Learned estimates of DFT results for real and hypothetical materials:

crystal & space group & theory & remark & result \\
\hline
CuZn10GaS12 & P3 & ML-r2SCAN & - & electron effective mass 0.209 electron masses \\
amorphous N91Y9 oxynitride with 5% N & - & ML-r2SCAN+rVV10 & a learned potential made the glass & density 3.43 g/cm³ \\